Predictions of a model fitted to DFT for known or invented materials (not calculations).

ML-r2SCAN meta-GGA gives Cr<sub>3</sub>RhPt<sub>4</sub> (space group I4/mmm, #139) an ω<sub>p</sub>,max of 4.2 eV. ML-r2SCAN meta-GGA predicts that CaAg2Ge2 (space group P4/nmm) has an ω<sub>p</sub>,max of 5.6 eV. ML-r2SCAN meta-GGA gives CaLaPtAu (space group Amm2, #38) an ω<sub>p</sub>,max of 4.5 eV. ML-r2SCAN meta-GGA gives Al<sub>3</sub>Zr<sub>2</sub>Sn<sub>2</sub> (space group C2/m, #12) an ω<sub>p</sub>,max of 4.2 eV. ML-r2SCAN meta-GGA predicts that Zr<sub>2</sub>TiVN<sub>4</sub> (space group P6<sub>3</sub>/mmc, #194) has an ω<sub>p</sub>,max of 2.9 eV. ML-r2SCAN meta-GGA predicts that CaY<sub>5</sub>Si<sub>4</sub>GeAs (space group P-6m2, #187) has an ω<sub>p</sub>,max of 2.8 eV. ML-r2SCAN meta-GGA gives Er<sub>2</sub>CuGe<sub>6</sub> (space group Amm2, #38) an ω<sub>p</sub>,max of 4.8 eV. ML-r2SCAN meta-GGA gives MgPt2Bi2 (space group Pmm2) an ω<sub>p</sub>,max of 5.4 eV. ML-r2SCAN meta-GGA gives Zr6Mn7SiGe5 (space group P-1) an ω<sub>p</sub>,max of 1.7 eV. ML-r2SCAN meta-GGA gives SrRuIn (space group Pnma) an ω<sub>p</sub>,max of 3.5 eV. ML-r2SCAN meta-GGA gives Y<sub>3</sub>Ni<sub>4</sub>Ba<sub>4</sub> (space group Immm, #71) an ω<sub>p</sub>,max of 2.5 eV. ML-r2SCAN+rVV10 gives RaSbP (space group Pnma, #62) an ω<sub>p</sub>,max of 1.9 eV. ML-r2SCAN meta-GGA predicts that VMo<sub>2</sub>Cr (space group P4/mmm, #123) has an ω<sub>p</sub>,max of 6.8 eV. ML-r2SCAN+rVV10 gives Sc<sub>2</sub>FeSi (space group R3m, #160) an ω<sub>p</sub>,max of 2.4 eV. ML-r2SCAN meta-GGA gives Zr<sub>13</sub>In<sub>3</sub>Ru<sub>2</sub>Pb<sub>2</sub> (space group R-3m, #166) an ω<sub>p</sub>,max of 2.5 eV. ML-r2SCAN meta-GGA gives ordered Li<sub>3</sub>Hf<sub>0.5</sub>Ti<sub>0.5</sub>Ag<sub>3</sub>P<sub>4</sub> (space group P-6m2, #187) an ω<sub>p</sub>,max of 3.0 eV. ML-r2SCAN meta-GGA predicts that Y2Co2Cu4PdRh (space group Pmmm) has an ω<sub>p</sub>,max of 3.3 eV. ML-r2SCAN meta-GGA predicts that Al<sub>5</sub>Si<sub>6</sub>Ni<sub>2</sub>Pt<sub>3</sub> (space group Pmma, #51) has an ω<sub>p</sub>,max of 5.2 eV. ML-r2SCAN meta-GGA predicts that Zr2Pd (space group I4/mcm) has an ω<sub>p</sub>,max of 3.0 eV. ML-r2SCAN meta-GGA gives AuMg2Bi5 (space group Pmc21) an ω<sub>p</sub>,max of 4.8 eV. ML-r2SCAN meta-GGA predicts that CoTi2 (space group P-3m1) has an ω<sub>p</sub>,max of 3.5 eV. ML-r2SCAN meta-GGA predicts that O<sub>2</sub>SnMg<sub>2</sub> (space group P4/mbm, #127) has an ω<sub>p</sub>,max of 6.5 eV. ML-r2SCAN meta-GGA predicts that Ta3CuRu2 (space group Cmmm) has an ω<sub>p</sub>,max of 3.8 eV. ML-r2SCAN meta-GGA predicts that La<sub>2</sub>InSn<sub>4</sub> (space group I4/mmm, #139) has an ω<sub>p</sub>,max of 5.2 eV. ML-r2SCAN meta-GGA gives SrAg<sub>3</sub>Sn<sub>2</sub> (space group P6/mmm, #191) an ω<sub>p</sub>,max of 5.5 eV. ML-r2SCAN meta-GGA gives CaRh<sub>6</sub>Sn<sub>3</sub>Si (space group P-6m2, #187) an ω<sub>p</sub>,max of 3.3 eV. ML-r2SCAN meta-GGA gives ordered Hf<sub>0.4</sub>Zr<sub>0.6</sub>Sc<sub>2</sub>Pt (space group Cmcm, #63) an ω<sub>p</sub>,max of 2.8 eV. ML-r2SCAN meta-GGA predicts that Y<sub>6</sub>NiAg (space group I4/mmm, #139) has an ω<sub>p</sub>,max of 2.6 eV. ML-r2SCAN meta-GGA gives Hf<sub>2</sub>MnSi<sub>2</sub> (space group P4/mbm, #127) an ω<sub>p</sub>,max of 3.1 eV. ML-r2SCAN meta-GGA predicts that Y<sub>2</sub>NiAuC (space group P4/mmm, #123) has an ω<sub>p</sub>,max of 5.4 eV. ML-r2SCAN meta-GGA gives NbNiGa (space group C2/c, #15) an ω<sub>p</sub>,max of 3.4 eV. ML-r2SCAN meta-GGA gives Cr<sub>4</sub>TaIr<sub>5</sub> (space group P4/mmm, #123) an ω<sub>p</sub>,max of 5.1 eV.